# A fitted model's guesses for real and hypothetical materials

ML-HSE06 + SOC predicts that In0.125Al0.375Ga0.5N/Mg0.1875Zn0.8125O on AlN(0001) (remark: this method failed a lab check) has an electron barrier from the first layer into the second of -0.16 eV.
ML-DFT-r2SCAN gives palladium in tungsten at 800 K a free energy of segregation to grain boundaries of -1.48 eV.
an ML model of a dielectric-dependent hybrid + SOC predicts that lead metastannate/SrHf0.5Zr0.5O3 on a (001) SrTiO3 substrate (remark: this method failed a lab check) has an electron barrier from the first layer into the second of 2.00 eV.
ML-r2SCAN+rVV10 with HSE06 band edges predicts that P21/c Ag2SiS3 (001) with a Fm-3m gold (111) overlayer (remark: this method failed a lab check) has an electron barrier of 1.40 eV.
ML-DFT-r2SCAN predicts that a (10-1)-oriented surface of monoclinic ScBi3S6 [P21/m] has an ionization potential of 5.13 eV.
ML-DFT-HSE06 gives a chlorine-for-sulfur substitution (ClS) in monoclinic Zn3TeS2 [Cc] (remark: further charges may be stable) a transition level above valence band (0/-1) of 2.50 eV.
ML-BEEF-vdW, on RPBE's structures predicts that a (001)-oriented surface of tetragonal V2B8SbPd21 [I4/mmm] has an adsorption energy of C by BEEF-vdW of 2.89 eV.
ML-DFT-r2SCAN predicts that La2Hf2O5S2 [P21] has an electronic permittivity by r2SCAN of 5.06.
ML-DFT-r2SCAN gives orthorhombic HfPd2O6 [Pbcn] a hole mass of 4.0 m_e.
an ML model of a dielectric-dependent hybrid + SOC predicts that SrTi0.25Hf0.75O3/Sr0.5Ba0.5ZrO3 on a (001) Ba0.5Sr0.5Hf0.5Sn0.5O3 substrate (remark: this method failed a lab check) has a hole barrier from the first layer into the second of 0.18 eV.
ML-DFT-r2SCAN gives cubic VCu2S [F-43m] an energy of formation of -0.22 eV per atom.
ML-r2SCAN+rVV10 predicts that Mg4Be3Zn6Co2O15 [P-1] has an energy of formation of -2.20 eV per atom.